Estimated by a model fitted to DFT

ML-predicted r²SCAN+rVV10 predicts that hexagonal NbN(10-12) on a tetragonal Sr4As2O(001) substrate (remark: this method failed a lab check: work of separation) has a W_sep of 1.76 J/m^2. ML-predicted r²SCAN+rVV10 gives hexagonal Be(0001) on a cubic Pd13Te3(111) substrate a W_sep of 3.49 J/m^2.